# A fitted model's guesses for possibly hypothetical materials (not first-principles results)

Calculations on ZrN(100)/monolayer GaTe with ML-r2SCAN+rVV10 with HSE06 band edges (remark: this method failed a lab check) yield an electron barrier of 0.30 eV. Calculations on K1 Mg1 P1 S4 (P2_1/c) with ML-HSEsol (remark: without LO-TO splitting) yield a highest zone-center phonon frequency of 613 cm⁻¹. Calculations on Ga1 Nb1 O5 Ti1 (P2_1) with ML-HSE06 (remark: without LO-TO splitting) yield a highest zone-center phonon frequency of 863 cm⁻¹. With ML-r2SCAN+rVV10, we obtain for monolayer antimonene on AuIn2(111) a unrelaxed work of separation of 0.55 J/m². Calculations on the (20-21) face of Ba3 In2 O9 W1 (P-3m1) (from the bulk band edges) with ML-HSE06 yield an ionization potential of 6.14 eV. Calculations on amorphous SiO2 covered by Ti3Pt with ML-r2SCAN (remark: a learned potential made the glass; this method failed a lab check) yield an effective work function of 3.82 eV. Calculations on Y4MgSeS (P4mm) with ML-r2SCAN+rVV10 yield a shear modulus of 36.1 GPa. Calculations on Na2O2(CP2) (P63/mmc) (at 300 K) with ML-r2SCAN yield an isotopically pure lattice thermal conductivity of 4.0 W/(m K). Calculations on the interface of Zn0.8125Cd0.0625Mg0.125Te with InGaAs (43.75% In), strained to InP (110) with ML-HSE06+SOC (remark: this method failed a lab check) yield a hole barrier from the first layer into the second of 0.04 eV. Calculations on Ba2 In1 Ir1 O6 (C2/m) with ML-PBEsol+U yield a static dielectric constant of 25.5. With ML-r2SCAN with HSE06's shift, we obtain for a-HfYOxNy (Hf:Y = 66:34, O:N = 50:50) (remark: a learned potential made the glass; this method failed a lab check) an estimated Tauc gap of 3.23 eV. With ML-r2SCAN, we obtain for Ca1 Cu1 Ga1 Mg1 (F-43m) an estimated band gap of 0.00 eV. Calculations on the (10-10) face of Se1 Sn3 Y5 (P6_3/mcm) with ML-BEEF-vdW, on RPBE's structures yield an adsorption energy of H by BEEF-vdW of -0.84 eV. With ML-r2SCAN+rVV10, we obtain for Ag2 Mg1 Si1 Te4 (I-4) a mean lattice thermal conductivity with one isotope of each element at 300 K by the Boltzmann equation in r2SCAN of 0.84 W/(m K). Calculations on a-As7Sb21Se57Si15 with an ML model of a learned potential yield a density of 4.21 g/cm³. With ML-r2SCAN, we obtain for the (0001) face of Ag9 Ca2 La1 (R-3m) an adsorption energy of N by r2SCAN of -0.08 eV.